Output of a DFT surrogate for possibly hypothetical materials (not simulated directly).

Fe8C (I4/mmm, tetragonal) / ML-DFT (PBEsol) / resistivity ρ at 300 K: 28.2 μΩ·cm
PtGa (R-3m) / ML-DFT (r2SCAN) / resistivity ρ at 300 K: 13.0 μΩ·cm
KNa2Au2 (P42/mnm, tetragonal) / ML-DFT (r2SCAN) / resistivity ρ at 300 K: 30.0 μΩ·cm
Mg4Ga2Fe2SnRh (P63/mmc, hexagonal) / ML-DFT (r2SCAN) / resistivity ρ at 300 K: 64 μΩ·cm
LaZn2Al2Ge2 (P-3m1, trigonal) / ML-DFT (r2SCAN) / resistivity ρ at 300 K: 21.7 μΩ·cm
Dy2BaGe2 (P4/mbm, tetragonal) / ML-DFT (r2SCAN) / resistivity ρ at 300 K: 84 μΩ·cm
BaSrPdAg (F-43m, cubic) / ML-DFT (r2SCAN) / resistivity ρ at 300 K: 21.0 μΩ·cm
Hf9RuRh2C6 (P2/m, monoclinic) / ML-DFT (r2SCAN) / resistivity ρ at 300 K: 33.0 μΩ·cm
Zr3PdZn8 (R3m, rhombohedral) / ML-DFT (PBEsol) / resistivity ρ at 300 K: 70 μΩ·cm
CrSn3Pt18Rh2 (P4/mmm, tetragonal) / ML-DFT (r2SCAN) / resistivity ρ at 300 K: 39.4 μΩ·cm
PtSnO (P4/mmm, tetragonal) / ML-DFT (r2SCAN) / resistivity ρ at 300 K: 20.6 μΩ·cm
RhNi2Sn (Fm-3m) / ML-PBEsol + spin-orbit coupling / resistivity ρ at 300 K: 18.6 μΩ·cm